Within ML-r2SCAN meta-GGA, Si-doped Co at 600 K is found to have a grain boundary segregation free energy of -0.3 eV.

Within ML-r2SCAN meta-GGA, La3Mg3Ni6Ge4Pd4 (I-4) is found to have a plasma frequency of 2.6 eV.

bilayer InO(OH) was studied in ML-r²SCAN+rVV10 (remark: this method failed a lab check), where its work of adhesion equals 0.69 J/m^2.

C2/c strontium metasilicate (11-1) covered by C2/m tantalum diarsenide (20-1) was studied in ML-r²SCAN+rVV10 with HSE06 band edges (remark: this method failed a lab check), where its Ec − EF at the interface equals 2.4 eV.

A Cl substitutional on O in monoclinic Au2(Se2O5)(SeO3)2 (No. 15) was studied in ML-HSE06 hybrid DFT (remark: further charges may be stable), where its (+1/0) donor level above the valence band equals 2.2 eV.

Within ML-HSE06 with spin–orbit coupling, Cd0.1875Mg0.8125Te/magnesium telluride (substrate: CdTe(001)) (remark: this method failed a lab check) is found to have a CBO (MgTe relative to Cd0.1875Mg0.8125Te) of 0.3 eV.

Within ML-r²SCAN+rVV10, the (103) surface of triclinic Ca3TeAs2O11 (No. 1) (from the bulk band edges) is found to have an ionization potential of 7.0 eV.

monoclinic C10H10BrF6Al2Mn (No. 14) was studied in ML-r²SCAN+rVV10, where its CBM effective mass equals 12 m₀.

La4Gd8Ga18Rh21 (Fm-3m) was studied in ML-r2SCAN meta-GGA, where its plasma frequency equals 2.5 eV.

The (10-1) surface of monoclinic CuAlF6 (No. 14) (from the bulk band edges) was studied in ML-HSE06 hybrid DFT, where its ionization potential equals 11.6 eV.

Within ML-r2SCAN meta-GGA, BiIn2Ga3O9 (P63cm) is found to have a heat of formation of -1.8 eV/atom.

GaAs0.1875Sb0.8125/GaP0.1875Sb0.8125 (substrate: GaSb(001)) was studied in ML-HSE06 with spin–orbit coupling (remark: this method failed a lab check), where its CBO (GaP0.1875Sb0.8125 relative to GaAs0.1875Sb0.8125) equals 0.1 eV.